Output of a DFT surrogate for real and hypothetical materials (not simulated directly)

Calculations on CuAl5 [Cmcm] with ML-r2SCAN yield a plasmonic quality −ε1/ε2 at 633 nm of 1.53.